This document contains no calculations or measurements, only machine-learned estimates of what each named method would give. Some random noise has been added.

ML-predicted r²SCAN predicts the work of separation after relaxation for CuPd(110)/RuO2(100) with 7.2e14 atoms/cm² of sulfur between film and substrate (remark: not checked against measurements) to be about 0.6 J m-2.
The ML-predicted HSE06 data give the cluster binding energy (isolated neutral vacancy and dopants minus the neutral cluster) for the dopant-decorated vacancy SeN2V in diamond-cubic Ge (Fd-3m) as 5.84 eV.
Q: What is the ML-predicted HSE06 interstitial trapping energy for the defect in diamond-cubic Ge (Fd-3m) made by adding an interstitial carbon atom to a vacancy with three S on neighbouring lattice sites (remark: all defects neutral)? A: 1.2 eV.
Note on the Ru(0001)/SrF2(111) stack with 12.2 manganese atoms per square nanometre between the layers (remark: this method failed a lab check: a work of adhesion's change between two substrates): work of separation with ML-predicted r2SCAN+rVV10 is about 1.0 J m-2.
Using ML-predicted r²SCAN, we find that the best-site segregation energy for substitutional indium at the boundary between Ge(111) and a film of Gd3Si5 (remark: an idealized interface) is about -0.78 eV.
The interface segregation energy that ML-predicted r²SCAN assigns to an extra niobium atom between lattice sites placed at the Al-on-Si(110) interface (remark: an idealized interface) is -2.5 eV.
The ML-predicted HSE06 data give the binding energy of the added interstitial for the niobium interstitial added to a vacant site bordered by three Se in substitutional positions in diamond-cubic Ge (Fd-3m) (remark: all defects neutral) as 1.8 eV.
Density functional theory with ML-predicted HSE06 puts the Eb for neutral pair from neutral constituents (positive if bound) for the Au(i)–Cu(i) pair in 2H-MoS2 at about 0.9 eV.
For Fe on Al's site next to interstitial Pt in wurtzite AlN (P63mc), ML-predicted HSE06 gives the association energy (neutral pair from neutral constituents, positive if bound) as 2.19 eV.
The value we adopt for the ML-predicted r²SCAN relaxed work of adhesion of Ir(111) deposited over an amount of nitrogen equivalent to 1/3 ML on TiN(110) (remark: not checked against measurements) is 2.21 J m-2.
System: the Na–Nb complex (Na(i)–Nb(i)) in Si (elemental silicon); functional: ML-predicted HSE06; pairing energy for neutral pair from neutral constituents (positive if bound): about 0.94 eV.
Density functional theory with ML-predicted r²SCAN puts the segregation energy for a single scandium interstitial at the boundary between Ge(100) and a film of ZrGe2 (remark: an idealized interface) at -2.45 eV.
Using ML-predicted HSE06, we find that the complex binding energy for neutral defects (positive = bound) for Cd on Si's site next to In on Ge's site in zinc-blende SiGe (F-43m, an ordered alloy) is 0.5 eV.
For a system consisting of a vacant site bordered by one P in substitutional positions in Ge (germanium) with the Pd_i defect attached, the ML-predicted HSE06 neutral-interstitial binding energy is 3.32 eV.
Note on C on Si's site next to Sc on Si's site in zinc-blende SiGe (F-43m, an ordered alloy): complex binding energy (positive if bound) for neutral pair from neutral constituents with ML-predicted HSE06 is 0.4 eV.
The work of separation (relaxed, with the impurity staying on whichever surface gives the lower energy) obtained with ML-predicted r²SCAN for the NiAl(110)/Li2O(110) boundary decorated with 9.1 atoms/nm² of nitrogen (remark: not checked against measurements) is about 1.7 J m-2.
For the binding energy (neutral pair from neutral constituents, isolated defects minus complex) for a zirconium dopant on a titanium site next to a missing titanium atom in anatase TiO2, the ML-predicted HSE06 value is -0.07 eV.
